| Compound | Symmetry | System | Method | Result |
|---|---|---|---|---|
| CaCu₅Se | R3̄m | (0001) slab | ML-BEEF-vdW, on RPBE's structures | BEEF-vdW hydrogen adsorption energy E_ads -0.25 eV |
| Al₇BaGd₇O₂₂ | R3̄c | (112̄0) slab | ML-r²SCAN | adsorption energy of CO calculated with the r²SCAN functional -0.81 eV |
| AuMn₇N₂ | P4/mmm | (102) slab | an ML model of the study of adsorption in HSE06+D4 (starting from r2SCAN's structures) | ΔE_ads of H (HSE06-D4) -0.64 eV |
| AlZn₃Zr₂ | R3̄m | (011̄8) slab | ML-r²SCAN | E_ads(O) from r2SCAN -2.66 eV |
| B₂BaOs₂ | Fddd | (001) slab | ML-r²SCAN | E_ads(C) from r2SCAN 2.04 eV |
| C₃Ge₄Zr₄ | P4/mmm | (112) slab | ML-r²SCAN | adsorption energy of OH calculated with the r²SCAN functional -1.62 eV |
| ZrNb5C4 | C2/m | (100) surface | ML-RPBE | RPBE adsorption energy of H -1.01 eV |
| Pd₄Sb₂Sc | P4₂/mnm | (211) slab | ML-RPBE | ΔE_OH* (RPBE) -0.80 eV |